ML estimates (not simulated directly)

ML-r2SCAN+rVV10 predicts that Li20Sc4B6O25 (P212121) has a K0 of 99 GPa.

ML-PBEsol predicts that AuIrTe4 (P2/m) has a K0 of 51 GPa.

ML-r2SCAN+rVV10 predicts that Ba3Mg2Ag4 (C2/m) has a K0 of 29 GPa.

ML-r2SCAN predicts that Mn4Al3Fe6Sb2Pt7 (F-43m) has a K0 of 155 GPa.